K2Li2GeSe4 (C2/m, monoclinic)
functional: ML-r2SCAN
estimated band gap: 1.35 eV

Ni-Cu-B metallic glass (24 at.% Cu and 19 at.% B, balance Ni)
functional: ML-r2SCAN
remark: a learned potential made the glass
density: 8.47 g/cm³

interface of InAs with GaAs0.1875Sb0.8125 (substrate: MgSe0.6875Te0.3125(001))
functional: ML-HSE06 + SOC
remark: this method failed a lab check
electron barrier from the first layer into the second: 0.72 eV

(Sc,Ca)O_x-inserted amorphous SiO2/HfO2 (inserted cations: 50% Sc, 50% Ca)
functional: ML-r2SCAN
remark: a learned potential made the glass; this method failed a lab check; the HfO2 is largely crystalline
threshold shift: -0.523 V

Nb5Ga (Cmmm, orthorhombic)
functional: ML-r2SCAN
formation energy: -0.12 eV/atom

Eu2Nd3O2N3 (I4/mmm, tetragonal), (001) surface plane
functional: ML-r2SCAN+rVV10
work function: 2.02 eV

Na3ScBi3SbTe9 (P-1, triclinic)
functional: ML-r2SCAN
electronic permittivity by r2SCAN: 14.1

Pt(111)–MoO2(010) interface
functional: ML-r2SCAN+rVV10
remark: this method failed a lab check
work of separation: 1.13 J/m²